Estimates from a network trained on simulations (not calculations)

Crystal; Symmetry; Case; Method; Remark; Result
Fe4La3Ta4; I-43m, cubic; -; ML-r2SCAN meta-GGA; -; hydrostatic bulk modulus 104 GPa
LiNa3NiO6Ru; C2, monoclinic; -; ML-r2SCAN+U; -; vibrational free energy (50 K) 65 meV/atom
B2Ca2MnO11V4; Cmc21, orthorhombic; -; ML-r2SCAN+U; -; bulk over shear modulus 2.1
MnO9Ra3Tc2; P-3m1, trigonal; at a temperature of 300 K; ML-r2SCAN meta-GGA; -; frequency below which heat is carried (50%) 55 cm-1
ScGaBr4; C2/m; at 300 K; ML-r2SCAN+rVV10; -; lattice thermal conductivity in 100 nm grains 0.8 W/(m K)
AuGa2Y3; P4/mmm, tetragonal; -; ML-r2SCAN meta-GGA; -; longitudinal sound speed 4.1 km/s
Al3Ge6HoIn3Y; R-3, rhombohedral; -; ML-r2SCAN meta-GGA; -; wavelength (dip in reflectance) 497 nm
Pm-3m YZn(111) on Fm-3m BaTe(100); -; -; ML-r2SCAN+rVV10 with HSE06 band edges; this method failed a lab check; hole barrier 1.8 eV